These calculated values have been blurred a little, so none is exact

crystal  symmetry  case  theory  remark  result
LaAlO3  R-3c  Ta atom at an interstitial site carrying total charge +2, rhombohedral, unpaired electrons: 1  approximate HSE06  -  hopping barrier for long-range diffusion (in all three dimensions) 1.78 eV
LiTaO3  R3c  C migration by the interstitial mechanism, rhombohedral, charge +4  approximate HSE06  In r2SCAN a form with the displaced host atom further from the guest, or the host further rearranged, lies up to 0.2 eV below the lowest compact form  diffusion barrier (in all three dimensions) 1.55 eV